{"compound": "Sc3HO2S2", "space_group": "P3m1", "method": "ML-r2SCAN + SOC", "conduction band spin-splitting energy [meV]": 0.0}
{"compound": "Ba2Cu2TeOF2", "space_group": "P4mm", "method": "ML-r2SCAN + SOC", "conduction band spin-splitting energy [meV]": 0.0}
{"compound": "MgI", "space_group": "Cmmm", "method": "ML-r2SCAN + SOC", "conduction band spin-splitting energy [meV]": 0.0}
{"compound": "K2SrCr2O8", "space_group": "R-3m", "method": "ML-r2SCAN + SOC", "conduction band spin-splitting energy [meV]": 0.0}